Machine-learning estimates, not calculations

1. monoclinic HfO2 in P2_1/c, interstitial N atom complexed with an interstitial N atom: ML-HSE06 (remark: shallow levels aren't counted) transition level (0/2−) above E_v 3.18 eV
2. theta-Al2O3, F incorporated on the O sublattice complexed with Nb incorporated on the Al sublattice: ML-predicted HSE06 (remark: shallow levels aren't counted) acceptor level (0/−) above E_v 5.6 eV
3. GaN, Ca incorporated on the Ga sublattice complexed with a N self-interstitial: surrogate HSE06 (remark: shallow levels aren't counted) acceptor level (0/−) above E_v 2.48 eV